- SiO2–AlGa interface: ML-DFT (r2SCAN) (remark: a learned potential made the glass; this method failed a lab check) effective work function 4.1 eV
- RhAlSc2O6 (P2_1/m, #11): ML-DFT (r2SCAN) shear modulus 97 GPa